Properties predicted by machine learning for possibly hypothetical materials (not calculations).

## GaB₄As₅ (I4̄, No. 82), point defect Co_Ga, growth conditions most conducive to defect formation
ML-r2SCAN with HSE06 band edges results
remark: further charges may be stable
E_form (EF at midgap): 1.15 eV

## Cu₂ZnSnO₄ (P2/c, No. 13), point defect Hᵢ
an ML model of the study of a defect (r2SCAN, against HSE06's band edges) results
remark: further charges may be stable
formation energy of the defect with the Fermi level at mid-gap, under growth conditions that favour it: 1.34 eV

## Ca₃Sr₉Bi₄I₄Br₈ (C2, No. 5), point defect Oᵢ
an ML model of the study of a defect (r2SCAN, against HSE06's band edges) results
remark: further charges may be stable
formation energy of the defect with the Fermi level at mid-gap, under growth conditions that favour it: 1.52 eV

## Ba2MgAs2 (Cmc21), Cr on As's site, in the growth that favours it most
ML-r2SCAN+rVV10 with HSE06 band edges results
remark: further charges may be stable
E_form (EF at midgap): 1.52 eV

## Y₃Ga₁₅Cu₄SiS₃₁ (P1̄, No. 2), point defect P_S
an ML model of the study of a defect (r2SCAN, against HSE06's band edges) results
remark: further charges may be stable
formation energy of the defect with the Fermi level at mid-gap, under growth conditions that favour it: 0.83 eV

## BeGaSbPb₂S₇ (Pmna, No. 53), point defect V_S, growth conditions most conducive to defect formation
ML-r2SCAN with HSE06 band edges results
remark: further charges may be stable
E_form (EF at midgap): 0.75 eV

## ZnP₂O₆ (C2/c, No. 15), point defect Hᵢ, growth conditions most conducive to defect formation
ML-r2SCAN with HSE06 band edges results
remark: further charges may be stable
E_form (EF at midgap): 1.17 eV

## Nb₂Ni₃S₈ (Pbam, No. 55), point defect Ni_Nb, growth conditions most conducive to defect formation
ML-r2SCAN with HSE06 band edges results
remark: further charges may be stable
E_form (EF at midgap): 1.69 eV

## HfZr₃O₈ (I4̄2m, No. 121), point defect Hᵢ, growth conditions most conducive to defect formation
ML-r2SCAN with HSE06 band edges results
remark: further charges may be stable
E_form (EF at midgap): 1.14 eV

## DyPdBi (F4̄3m, No. 216), point defect Hᵢ, growth conditions most conducive to defect formation
ML-r2SCAN with HSE06 band edges results
remark: further charges may be stable
E_form (EF at midgap): 1.45 eV

## InGa2Te3 (C2/m), N on Te's site, in the growth that favours it most
ML-r2SCAN+rVV10 with HSE06 band edges results
remark: further charges may be stable
E_form (EF at midgap): 2.05 eV

## AgGaTeSe (I212121), interstitial N
an ML model of the study of a defect (r2SCAN+rVV10, against HSE06's band edges) results
remark: further charges may be stable
formation energy of the defect with the Fermi level at mid-gap, under growth conditions that favour it: 3.32 eV